Estimates from a network trained on simulations

C$_{17}$H$_{9}$BrO$_{3}$ (space group P-1) / ML-r2SCAN+rVV10 shifted to the HSE06 gap / onset of direct absorption at 1 per μm 3.3 eV
AgMn$_{2}$S$_{4}$ (space group P2/m) / ML-r2SCAN / spin polarisation at Fermi level 96 %
Ti2BAs (space group Pmc2_1, No. 26) / ML-r2SCAN / interband ε2 (2 eV) 19
AgIrO$_{8}$P$_{2}$ (space group C2/m) / ML-r2SCAN / Debye temperature of the mean phonon frequency 892 K
IO$_{6}$RbSr$_{2}$ (space group R-3) / ML-r2SCAN with spin–orbit coupling / valence spin splitting 0.0 meV
Al$_{4}$Er$_{5}$Ge$_{6}$Pd$_{4}$Rh$_{6}$ (space group C2) / ML-r2SCAN / resistivity times mean free path along best axis 18 ×10⁻¹⁶ Ω m²
AuO$_{8}$P$_{2}$Ta (space group P2/m) / ML-r2SCAN shifted to the HSE06 gap / efficiency of an ideal solar cell 0.5 μm thick by direct absorption 4 %
Mo$_{3}$O$_{8}$Zr (space group P-3m1) / ML-r2SCAN with spin–orbit coupling / valence spin splitting 0.0 meV
Mg$_{4}$O$_{5}$Zn (space group R3m), temperature: 300 K / ML-r2SCAN+rVV10 / median lifetime (heat carriers) 11 ps
film of Pm-3m Fe$_{4}$N(110) on R3m InGaZnO$_{4}$(11-20) / ML-r2SCAN+rVV10 / interface dipole -0.3 eV
O$_{6}$ReSrV (space group P1), temperature: 300 K / ML-r2SCAN+U / median speed (heat carriers) 2.6 km/s
CrO$_{4}$Re (space group C2/m) / ML-r2SCAN+U / reflectance (450 nm) 26 %